Estimated by a model fitted to DFT

With estimated r2SCAN+rVV10, we obtain for delafossite PtCoO2 (01-12) deposited on MAX-phase V2GaC (10-10) a W_sep of 2.51 J m-2.

Calculations on cubic Sc3InN (110) deposited on cubic TbHg (100) with estimated r2SCAN+rVV10 yield a W_sep of 2.61 J m-2.